{"compound": "RbMnH3", "space_group": "Pm-3m", "system": "absolute temperature 300 K", "method": "ML-r2SCAN+U", "heat capacity weighted anharmonic linewidth percent of frequency": 3.0}
{"compound": "LiLaO2", "space_group": "I41/amd", "system": "at 300 K", "method": "ML-r²SCAN", "heat capacity weighted anharmonic linewidth percent of frequency": 7.2}
{"compound": "Sr4SnO5", "space_group": "I4", "system": "at 300 K", "method": "ML-r2SCAN+rVV10", "heat capacity weighted anharmonic linewidth percent of frequency": 6.0}
{"compound": "CaTcZnO6", "space_group": "P-31c", "system": "absolute temperature 300 K", "method": "ML-r²SCAN", "heat capacity weighted anharmonic linewidth percent of frequency": 4.1}
{"compound": "Be2Al3PN6", "space_group": "Aem2", "system": "absolute temperature 300 K", "method": "ML-r²SCAN", "heat capacity weighted anharmonic linewidth percent of frequency": 0.4}
{"compound": "ScTa4SiN9", "space_group": "P21", "system": "at 300 K", "method": "ML-r²SCAN", "heat capacity weighted anharmonic linewidth percent of frequency": 2.0}
{"compound": "ScP2IO6", "space_group": "Cm", "system": "absolute temperature 300 K", "method": "ML-r2SCAN+rVV10", "heat capacity weighted anharmonic linewidth percent of frequency": 2.1}
{"compound": "Ag2CdPtSe2S2", "space_group": "C2", "system": "at 300 K", "method": "ML-r²SCAN", "heat capacity weighted anharmonic linewidth percent of frequency": 5.7}
{"compound": "H17C12N4ClO4", "space_group": "Pc", "system": "at 300 K", "method": "ML-r²SCAN", "heat capacity weighted anharmonic linewidth percent of frequency": 5.7}
{"compound": "ordered Na1.5K0.5O", "space_group": "Ibam", "system": "absolute temperature 300 K", "method": "ML-r²SCAN", "heat capacity weighted anharmonic linewidth percent of frequency": 4.5}
{"compound": "Ba7SrLa16Cu4Pt4O40", "space_group": "C2/m", "system": "at 300 K", "method": "ML-r2SCAN+U", "heat capacity weighted anharmonic linewidth percent of frequency": 3.8}
{"compound": "Hf2Mg3SeN4", "space_group": "P2/m", "system": "absolute temperature 300 K", "method": "ML-r²SCAN", "heat capacity weighted anharmonic linewidth percent of frequency": 2.0}
{"compound": "LuMn2O5", "space_group": "Pbam", "system": "absolute temperature 300 K", "method": "ML-r2SCAN+U", "heat capacity weighted anharmonic linewidth percent of frequency": 1.4}
{"compound": "germanium carbide", "space_group": "P6_3mc", "system": "absolute temperature 300 K", "method": "ML-r²SCAN", "heat capacity weighted anharmonic linewidth percent of frequency": 0.1}
{"compound": "Mg2Ga2Se5", "space_group": "P-3m1", "system": "absolute temperature 300 K", "method": "ML-r2SCAN+rVV10", "heat capacity weighted anharmonic linewidth percent of frequency": 2.0}
{"compound": "KNaLi2Th2Se6", "space_group": "P2_1/c", "system": "absolute temperature 300 K", "method": "ML-r2SCAN+rVV10", "heat capacity weighted anharmonic linewidth percent of frequency": 3.0}
{"compound": "NiAl2TeO6", "space_group": "C2/c", "system": "absolute temperature 300 K", "method": "ML-r2SCAN+U", "heat capacity weighted anharmonic linewidth percent of frequency": 1.4}
{"compound": "YAgMgSe3", "space_group": "Cmcm", "system": "absolute temperature 300 K", "method": "ML-r2SCAN+rVV10", "heat capacity weighted anharmonic linewidth percent of frequency": 7.2}
{"compound": "Be6Al2Ga3P3N14", "space_group": "P-3m1", "system": "absolute temperature 300 K", "method": "ML-r²SCAN", "heat capacity weighted anharmonic linewidth percent of frequency": 0.5}
{"compound": "Ba4GeAt4", "space_group": "C2/m", "system": "absolute temperature 300 K", "method": "ML-r2SCAN+rVV10", "heat capacity weighted anharmonic linewidth percent of frequency": 2.5}
{"compound": "Bi2GaMoO6", "space_group": "R3", "system": "absolute temperature 300 K", "method": "ML-r2SCAN+U", "heat capacity weighted anharmonic linewidth percent of frequency": 4.5}
{"compound": "La3Al2Zn5F25", "space_group": "C2/c", "system": "absolute temperature 300 K", "method": "ML-r²SCAN", "heat capacity weighted anharmonic linewidth percent of frequency": 5.6}
{"compound": "Ba3InGa7S2O13", "space_group": "Cmcm", "system": "absolute temperature 300 K", "method": "ML-r²SCAN", "heat capacity weighted anharmonic linewidth percent of frequency": 2.7}
{"compound": "Ir2AlMoO6", "space_group": "R3", "system": "absolute temperature 300 K", "method": "ML-r2SCAN+U", "heat capacity weighted anharmonic linewidth percent of frequency": 0.9}